{"compound": "P3121 Te(10-10) on Fm-3m PbSe(100)", "method": "ML-r²SCAN+rVV10 with HSE06 band edges", "E_v(Te) - E_v(PbSe) [eV]": -0.11}
{"compound": "cubic NaBr(100) covered by brownmillerite Ba2In2O5(100)", "method": "ML-r²SCAN+rVV10 with HSE06 band edges", "E_v(Ba2In2O5) - E_v(NaBr) [eV]": 2.47}
{"compound": "cubic Si(100) covered by tetragonal Si3Ge(110) [diamond structure (100)]", "method": "ML-r²SCAN+rVV10 with HSE06 band edges", "E_v(Si3Ge) - E_v(Si) [eV]": 0.12}
{"compound": "cubic BeS(100) covered by spinel ZnCr2O4(100)", "method": "ML-r²SCAN+rVV10 with HSE06 band edges", "E_v(ZnCr2O4) - E_v(BeS) [eV]": -0.70}
{"compound": "hexagonal MoS2(0001) covered by cubic CdF2(110)", "method": "ML-r²SCAN+rVV10 with HSE06 band edges", "E_v(CdF2) - E_v(MoS2) [eV]": -2.96}
{"compound": "Fm-3m CsF(100) on R-3m Al4C3(0001)", "method": "ML-r²SCAN+rVV10 with HSE06 band edges", "E_v(CsF) - E_v(Al4C3) [eV]": -4.80}
{"compound": "monoclinic Y2SiO5(10-1) covered by hexagonal GaN(0001)A", "method": "ML-r²SCAN+rVV10 with HSE06 band edges", "E_v(GaN) - E_v(Y2SiO5) [eV]": 1.28}
{"compound": "orthorhombic antiperovskite Ca3AsN(100) covered by orthorhombic Rb2S5(001)", "method": "ML-r²SCAN+rVV10 with HSE06 band edges", "E_v(Rb2S5) - E_v(Ca3AsN) [eV]": -1.75}
{"compound": "I4/mmm SnF4(001) on P213 FeSi(100)", "method": "ML-r²SCAN+rVV10 with HSE06 band edges", "E_v(SnF4) - E_v(FeSi) [eV]": -4.82}
{"compound": "F-43m InP(110) on I4/mmm Nd2O2Te(103)", "method": "ML-r²SCAN+rVV10 with HSE06 band edges", "remark": "4f levels left out", "E_v(InP) - E_v(Nd2O2Te) [eV]": -0.14}
{"compound": "trigonal Sm2O2S(0001) covered by tetragonal AgAlSe2(110)", "method": "ML-r²SCAN+rVV10 with HSE06 band edges", "remark": "4f levels left out", "E_v(AgAlSe2) - E_v(Sm2O2S) [eV]": 0.87}
{"compound": "cubic GaAs(110) covered by orthorhombic MgTi2O5(110)", "method": "ML-r²SCAN+rVV10 with HSE06 band edges", "E_v(MgTi2O5) - E_v(GaAs) [eV]": -3.35}
{"compound": "P-6c2 BaTiSi3O9(0001) on R3m InSe(0001)", "method": "ML-r²SCAN+rVV10 with HSE06 band edges", "E_v(BaTiSi3O9) - E_v(InSe) [eV]": -2.45}
{"compound": "rock-salt KF(100) covered by rhombohedral Sb2Te3(0001)", "method": "ML-r²SCAN+rVV10 with HSE06 band edges", "E_v(Sb2Te3) - E_v(KF) [eV]": 3.24}
{"compound": "cubic AlSb(100) covered by tetragonal ZnGeAs2(110), coincidence cell 2", "method": "ML-r²SCAN+rVV10 with HSE06 band edges", "E_v(ZnGeAs2) - E_v(AlSb) [eV]": 0.12}
{"compound": "Pca21 Bi2MoO6(110) on P42/mnm TiO2(100), fit 2", "method": "ML-r²SCAN+rVV10 with HSE06 band edges", "E_v(Bi2MoO6) - E_v(TiO2) [eV]": 0.23}
{"compound": "Fm-3m BaF2(111) on I-42d AgGaTe2(101)", "method": "ML-r²SCAN+rVV10 with HSE06 band edges", "E_v(BaF2) - E_v(AgGaTe2) [eV]": -4.48}
{"compound": "6H SiC(0001)A covered by cubic KMgF3(110), coincidence cell 2", "method": "ML-r²SCAN+rVV10 with HSE06 band edges", "E_v(KMgF3) - E_v(SiC) [eV]": -5.78}
{"compound": "cubic Si(110) covered by hexagonal PbI2(0001) [4H polytype], coincidence cell 2", "method": "ML-r²SCAN+rVV10 with HSE06 band edges", "E_v(PbI2) - E_v(Si) [eV]": -1.31}
{"compound": "R-3m KNdTe2(0001) on Fm-3m Li2Te(111)", "method": "ML-r²SCAN+rVV10 with HSE06 band edges", "remark": "4f levels left out", "E_v(KNdTe2) - E_v(Li2Te) [eV]": 0.62}
{"compound": "monoclinic Ba2Bi2O5(100) covered by α-BiTaO4(010)", "method": "ML-r²SCAN+rVV10 with HSE06 band edges", "E_v(BiTaO4) - E_v(Ba2Bi2O5) [eV]": -0.82}
{"compound": "hexagonal ZnO(11-20) covered by rock-salt LiF(100)", "method": "ML-r²SCAN+rVV10 with HSE06 band edges", "E_v(LiF) - E_v(ZnO) [eV]": -3.19}
{"compound": "P-3m1 SrMg2As2(0001) on Fm-3m CaS(100)", "method": "ML-r²SCAN+rVV10 with HSE06 band edges", "E_v(SrMg2As2) - E_v(CaS) [eV]": 1.71}
{"compound": "cubic Ge(110) covered by rock-salt KH(110), coincidence cell 2", "method": "ML-r²SCAN+rVV10 with HSE06 band edges", "E_v(KH) - E_v(Ge) [eV]": -3.16}